formula, space group, case, functional, specific surface energy [J m⁻²]
Ag3As4CsO18U2, "Pmmn, orthorhombic", (010) facet, ML-r2SCAN, 0.39
Ge2OsRh4Tb2, "I4/mmm, tetragonal", (001) facet, ML-r2SCAN, 1.42
RbTmCl4, C2/c, (100) surface, ML-r2SCAN+rVV10, 0.19
OVZr6, "R-3, rhombohedral", (01-12) facet, ML-r2SCAN, 1.77
Au2Br5Cl5O28, "C2/c, monoclinic", (100) facet, ML-r2SCAN+rVV10, 0.18
BiSe4V2, "P3m1, trigonal", (11-20) facet, ML-r2SCAN+rVV10, 0.78
Sb3Si2, "P-3m1, trigonal", (0001) facet, ML-r2SCAN, 0.10
Mn2CoPt3, R32, (11-20) surface, ML-r2SCAN, 1.91